# Properties predicted by machine learning (not first-principles results)

## BaNCl7 (space group P21/m), (10-1) surface, from the bulk band edges
ML-HSE06 results
ionization potential: 7.80 eV

## Cu3N5O6 (space group Cmc21), (110) slab, from the bulk band edges
ML-HSE06 results
ionization potential: 6.60 eV

## NiAsS3 (space group C2/m), (001) slab, from the bulk band edges
ML-r2SCAN+rVV10 results
ionization potential: 6.01 eV

## PbGe7As12 (space group R-3), (11-20) slab, from the bulk band edges
ML-HSE06 results
ionization potential: 4.94 eV

## Sc2WO6 (scandium tungsten oxide) (space group P2/c), (001) slab, from the bulk band edges
ML-HSE06 results
ionization potential: 7.70 eV

## orthorhombic perovskite RhTbO3, (100) slab, from the bulk band edges
ML-HSE06 results
remark: 4f levels left out
ionization potential: 5.72 eV

## Tl2TeO2F4 (space group C2/m), (112) slab, from the bulk band edges
ML-HSE06 results
ionization potential: 7.38 eV

## LiS4N2H4Cl2 (space group C2/m), (100) slab, from the bulk band edges
ML-r2SCAN+rVV10 results
ionization potential: 5.63 eV

## SnZrCs2I5Cl3 (space group Pnma), (001) slab, from the bulk band edges
ML-r2SCAN+rVV10 results
ionization potential: 5.84 eV

## Zn2AuGaO5 (zinc gold gallium oxide) (space group P63/mmc), (11-20) slab, from the bulk band edges
ML-HSE06 results
ionization potential: 6.66 eV

## CuCd2CoS4 (copper cadmium cobalt sulfide) (space group I-4), (110) slab, from the bulk band edges
ML-HSE06 results
ionization potential: 6.35 eV

## CsKAgSb (cesium potassium silver antimonide) (space group P21/m), (100) slab, from the bulk band edges
ML-r2SCAN+rVV10 results
ionization potential: 1.97 eV

## Mg5Ge2O8F2 (space group P21/c), (001) surface, from the bulk band edges
ML-HSE06 results
ionization potential: 9.08 eV

## La2I2Cl2O (space group P-1), (1-20) surface, from the bulk band edges
ML-HSE06 results
ionization potential: 7.13 eV

## alpha-praseodymium metaborate, (100) slab, from the bulk band edges
ML-HSE06 results
remark: 4f levels left out
ionization potential: 7.60 eV

## Ag2HfTe3 (silver hafnium telluride) (space group P21/m), (100) slab, from the bulk band edges
ML-HSE06 results
ionization potential: 5.00 eV